Estimated by a model fitted to DFT

NdS(100)/TaN(10-10) (P-6m2); surrogate r²SCAN+rVV10; work of separation per unit area 1.8 J/m^2